Values estimated by a neural network for real and hypothetical materials

1. Ti2O (space group P-3m1): ML-DFT-r2SCAN average linear thermal expansivity at T = 300 K 7.5 ppm/K
2. triclinic NaCoMnGeO6 (space group P1, no. 1): ML-r²SCAN, quasi-harmonic to first order mean linear thermal expansion coefficient at 300 K from r2SCAN 9.4 ppm/K
3. tetragonal Mg2Ni2Si (space group P4/mbm, no. 127): ML-DFT-r2SCAN average linear thermal expansivity at T = 300 K 14.7 ppm/K
4. orthorhombic Ta2Nb2AlVCdFe (space group Cmc21, no. 36): ML-r²SCAN, quasi-harmonic to first order mean linear thermal expansion coefficient at 300 K from r2SCAN 7.5 ppm/K